Estimates only: a machine-learned model predicted what each named method would give, and no value below is a calculation or measurement. Some random noise has been added.

With exchange and correlation described by ML-estimated DFT (r2SCAN), the segregation energy (dopant energy at the best interface site minus that inside the semiconductor) for Ge at a site normally held by Si at the TiIr<sub>3</sub> (relaxed from COD 1523588)/Si(001) interface (remark: an idealized interface) is 0.1 eV.
Note on a Mn dopant on a Ti site neighboring a Pd interstitial defect (Mn_Ti–Pd_i) in tetragonal strontium titanate (I4/mcm): complex binding energy for neutral defects (positive = bound) with ML-estimated hybrid DFT (HSE06) is 3.1 eV.
The relaxed adhesion energy (work per area to split the interface, minimized over which surface keeps the impurity) that ML-estimated DFT (r2SCAN) assigns to V-terminated V<sub>3</sub>Si(001) coated with Mo(110), with F at an areal density of 13.8 nm^-2 at the boundary (remark: not checked against measurements) is about 0.84 J m⁻².
Our ML-estimated DFT (r2SCAN) estimate of the relaxed separation work for the Mo(110)/NbB(010) stack with Mn at 13.2 atoms per nm² between the layers (remark: not checked against measurements) is 5.2 J m⁻².
Within ML-estimated r2SCAN+rVV10, the interfacial work of separation for the Pb(111)/MgO(110) stack with 5.4e14 atoms/cm² of B between the layers (remark: this method failed a lab check: a work of adhesion's change between two substrates) comes to 1.1 J m⁻².
[ML-estimated hybrid DFT (HSE06)] The trapping energy (energy released when the neutral cluster binds one more neutral interstitial) for the Zn4V cluster in Si (silicon) with the Cr_i defect attached is 2.2 eV.
ML-estimated r2SCAN+rVV10 relaxed adhesion energy (work per area to split the interface, minimized over which surface keeps the impurity) for Ni(001)/bixbyite-type In<sub>2</sub>O<sub>3</sub>(110) with Cl impurities at 1.4e15 cm⁻² between film and substrate (remark: this method failed a lab check: a work of adhesion's change between two substrates): 0.4 J m⁻².
The association energy for neutral defects (energy cost of separating the pair) obtained with ML-estimated hybrid DFT (HSE06) for a vacancy–gold defect pair (VGe–AuGe) in zinc-blende Si₀.₅Ge₀.₅ (an ordered alloy) is about 1.3 eV.
Note that the ML-estimated DFT (r2SCAN) interfacial dopant segregation energy for Zn on the Si sublattice at the junction of Mg<sub>2</sub>La and Si(111) (remark: an idealized interface) is -2.1 eV.
Property: total cluster binding energy; system: a dopant-vacancy complex of composition In3SnV in diamond-cubic Ge (remark: all defects neutral); ML-estimated hybrid DFT (HSE06) value: 3.5 eV.
According to ML-estimated DFT (r2SCAN), the segregation energy (best interface site versus semiconductor bulk, negative values favour pile-up) for one Sn atom in place of a host Ge atom at the interface of Ge(111) with an overlayer of NiSi<sub>2</sub> (remark: an idealized interface) equals -0.3 eV.
We report the ML-estimated DFT (r2SCAN) interfacial segregation energy for Be on the Si sublattice located at the Si(001)/Gd boundary (remark: an idealized interface) as about -2.3 eV.
